Values estimated by a neural network for real and hypothetical materials

Task: estimate the ML-r2SCAN result for Ca2TiSe4 (space group P2/c).
Answer: bulk modulus B 46.8 GPa

Q: What does ML-HSE06+SOC give for a SiSn (Sn content 9.375%)/SiSn (Sn content 12.5%) heterostructure, pseudomorphic on Ge(001) (remark: this method failed a lab check)?
A: The valence band lineup (Si$_{0.90625}$Sn$_{0.09375}$ measured from Si$_{0.875}$Sn$_{0.125}$) is -0.03 eV.

Task: estimate the ML-r²SCAN with HSE06 band edges result for substitutional S on the F site (S$_\text{F}$) in Ag$_{2}$PdF$_{5}$ (space group Immm) (in the growth that favours it most) (remark: further charges may be stable).
Answer: defect formation energy with E$_{F}$ halfway between the VBM and CBM 3.48 eV

Task: estimate the ML-r2SCAN result for Ba$_{2}$Pt$_{6}$SbP (space group C2/m).
Answer: estimated band gap E$_{g}$ 0.00 eV

Q: What does ML-r2SCAN give for Sr$_{2}$TeSe (space group Amm2)?
A: The κ$_{L}$ (avg., isotopically pure, 300 K, r2SCAN-BTE) is 3.9 W/(m K).

Q: What does ML-r2SCAN give for Sc5Mn2GaRuPb3 (space group I-4m2)?
A: The estimated band gap E$_{g}$ is 0.00 eV.

Task: estimate the ML model of a dielectric-dependent hybrid+SOC result for a LaAlO$_{3}$/AgTaO$_{3}$ heterostructure, pseudomorphic on SrTiO$_{3}$(001) (remark: this method failed a lab check).
Answer: valence band lineup (LaAlO$_{3}$ measured from AgTaO$_{3}$) -0.60 eV

Task: estimate the ML-r2SCAN result for RbUOCl$_{4}$(11-1) (space group C2/m) (from the bulk band edges).
Answer: valence band maximum below the vacuum level 6.48 eV